{"compound": "TlIr(CO₃)₂", "space_group": "R-3", "method": "ML-r²SCAN shifted to the HSE06 gap", "lowest photon energy with direct absorption coefficient α_dir ≥ 10 μm⁻¹ [eV]": 4.16}
{"compound": "CaGe(BO₃)₂ (11-2)", "space_group": "C2/c", "method": "ML-DFT (r2SCAN)", "average surface stress (fxx + fyy)/2 (positive in tension) [N/m]": 1.46}
{"compound": "junction between magnesium sulfide and Al₀.₃₇₅Ga₀.₆₂₅As₀.₈₁₂₅Sb₀.₁₈₇₅, pseudomorphic on InP(110)", "method": "ML-HSE06 + SOC", "predicted band gap of Al₀.₃₇₅Ga₀.₆₂₅As₀.₈₁₂₅Sb₀.₁₈₇₅ [eV]": 1.03}
{"compound": "R-3m Bi3Se4(0001) on P63/mmc Pm(0001)", "method": "ML-r²SCAN+rVV10", "contact potential difference Φ(Bi₃Se₄) − Φ(Pm) [eV]": 1.54}
{"compound": "Cs₂TeAu₂S₃O₁₆", "space_group": "P-1", "system": "temperature: 300 K", "method": "ML-DFT (r2SCAN)", "Cv-weighted anharmonic phonon linewidth as % of frequency": 4.23}
{"compound": "NiSi₃N₄", "space_group": "Pmc2₁", "method": "ML-DFT (r2SCAN)", "D_calc [g/cc]": 4.08}
{"compound": "BaB5O7F3", "space_group": "Cmc21", "method": "ML-r²SCAN shifted to the HSE06 gap", "limiting efficiency of a 0.5-micrometre-thick solar cell based on the direct absorption spectrum [%]": 0.0}
{"compound": "Ni2NbGa", "space_group": "Fm-3m", "method": "ML-DFT (r2SCAN)", "real dielectric function ε1(633 nm)": 15.2}
{"compound": "CsKGeTe₃", "space_group": "C2/m", "method": "ML-hybrid DFT (HSE06)", "predicted minimum direct energy gap [eV]": 1.44}
{"compound": "Sr4Pt2Zn3", "space_group": "C2/m", "method": "ML-DFT (r2SCAN)", "solar absorptance of an opaque sample [%]": 39.3}
{"compound": "Ca₅Ge₄O₉", "space_group": "Cm", "system": "temperature: 300 K", "method": "ML-r²SCAN+U", "median τph (heat carriers) [ps]": 6.9}
{"compound": "Ca₃Gd₄O₉", "space_group": "R3", "method": "ML-DFT (r2SCAN)", "max. phonon frequency [cm^-1]": 637}
{"compound": "AlPoGe2I4", "space_group": "P-3m1", "method": "ML-r²SCAN shifted to the HSE06 gap + SOC", "predicted absorption onset relative to the band gap [eV]": 0.338}
{"compound": "Y₂Si₅", "space_group": "Imm2", "method": "ML-DFT (r2SCAN)", "crystal binding energy relative to isolated atoms [eV/atom]": 4.92}
{"compound": "CoIn₆", "space_group": "P4/mmm", "method": "ML-DFT (r2SCAN)", "resistivity × MFP, worst axis [×10⁻¹⁶ Ω m²]": 15.2}
{"compound": "ScH2F3", "space_group": "Cmce", "method": "ML-r²SCAN+rVV10", "predicted minimum direct band gap with spin-orbit coupling [eV]": 4.50}